Machine-learning estimates, not calculations

[surrogate HSE06] monoclinic Ga2O3, interstitial C paired with a single Mg atom replacing Ga at nearest-neighbour distance (remark: shallow levels aren't counted): +2/+1 charge-state transition energy above the VBM = 0.36 eV
[ML-estimated HSE06] rutile SnO2 (P42/mnm), 1NN complex of substitutional Nb on the Sn site with Ca at a site normally held by Sn (remark: shallow levels aren't counted): ε(0/-1) referenced to the valence band edge = 0.85 eV
[ML-predicted HSE06] 2H-MoS2, 1NN complex of the F-on-S substitution with a single Cl atom replacing S (remark: shallow levels aren't counted): (0/-1) level measured from the valence band maximum = 1.39 eV
[ML-estimated HSE06] zincite (ZnO), interstitial Li next to interstitial Mn (remark: shallow levels aren't counted): transition level above valence band (+1/0) = 2.47 eV
[ML-HSE06] m-ZrO2, nearest-neighbour configuration of Al at a site normally held by Zr and a vacancy left by a missing Zr atom (remark: shallow levels aren't counted): ε(-3/-5) − E_V = 2.31 eV
[ML-HSE06] silicon, Au on Si's site next to Pd on Si's site (remark: shallow levels aren't counted): -1/-2 level relative to the VBM = 1.08 eV
[ML-estimated HSE06] anatase TiO2 (I41/amd), 1NN complex of a vacancy on the Ti sublattice with C on the Ti sublattice (remark: shallow levels aren't counted): transition level above valence band (0/-4) = 1.85 eV
[ML-predicted HSE06] zircon, ZrSiO4, first-neighbour pair formed by substitutional Hf on the Zr site and substitutional Mn on the Zr site (remark: shallow levels aren't counted): -1/-2 ionization level above the VBM = 3.6 eV
[ML-estimated HSE06] zinc-blende InP (F-43m), substitutional N on the P site directly beside the As_In substitutional defect (remark: shallow levels aren't counted): E(+2/+1) − E_VBM = 0.27 eV
[surrogate HSE06] HfO2 (Pca21), complex of lanthanum at a hafnium site and a W_Hf substitution (remark: shallow levels aren't counted): transition level above valence band (0/-1) = 3.69 eV
[surrogate HSE06] 4H-SiC, nearest-neighbour configuration of the Mo_Si substitutional defect and the P-on-C substitution (remark: shallow levels aren't counted): ε(+3/+2) above the valence band maximum = 0.12 eV
[estimated HSE06] crystalline InGaZnO4, with Ga and Zn ordered in rows, tin in place of one indium atom beside phosphorus at an indium site (remark: shallow levels aren't counted): (+3/+1) level measured from the valence band maximum = 2.5 eV
[surrogate HSE06] MgO (Fm-3m), Al on Mg's site next to interstitial N (remark: shallow levels aren't counted): position of the +3/+2 level above the VBM = 0.68 eV
[ML-predicted HSE06] θ-Al2O3 (C2/m), Re_Al substitution beside Nb substituting for Al (remark: shallow levels aren't counted): +1/0 level, VBM-referenced = 4.27 eV
[ML-predicted HSE06] bulk 2H-WSe2, F_Se-K_W pair (remark: shallow levels aren't counted): (-1/-2) level measured from the valence band maximum = 0.81 eV
[estimated HSE06] rutile GeO2, nearest-neighbor pair of S at an O site and Ag replacing a Ge atom (remark: shallow levels aren't counted): energy of the +5/+4 transition above the valence band top = 0.08 eV
[ML-estimated HSE06] bixbyite In2O3, 1NN complex of the H_i defect with a single Mo atom replacing In (remark: shallow levels aren't counted): thermodynamic +2/+1 level above the valence band = 2.59 eV
[ML-predicted HSE06] zinc-blende GaP, complex of the Zn_Ga substitutional defect and one Re atom in place of a host Ga atom at nearest-neighbour separation (remark: shallow levels aren't counted): (+1/0) level measured from the valence band maximum = 0.7 eV
[ML-estimated HSE06] Hf0.5Zr0.5O2 in hafnia's polar orthorhombic form, with Hf and Zr in alternate (001) planes, one Fe atom in place of a host Zr atom in the first coordination shell of substitutional Mg on the Hf site (remark: shallow levels aren't counted): ε(0/-1) above the valence band maximum = 1.19 eV
[estimated HSE06] ceria (CeO2) (Fm-3m), nearest-neighbour pair of substitutional Y on the Ce site and Zn at a site normally held by Ce (remark: shallow levels aren't counted): ε(0/-1) − E_V = 0.95 eV
[surrogate HSE06] 2H-AlN, Ga_N-W_Al pair (remark: shallow levels aren't counted): +2/+1 thermodynamic level (from VBM) = 2.19 eV
[ML-HSE06] beta-Si3N4 (P63/m), Mg substituting for Si next to the C-on-Si substitution (remark: shallow levels aren't counted): ε(+1/0) above the valence band maximum = 0.38 eV
[ML-predicted HSE06] BN (F-43m), Si occupying one B site immediately neighbouring the Sb_B substitutional defect (remark: shallow levels aren't counted): +2/+1 thermodynamic level (from VBM) = 3.05 eV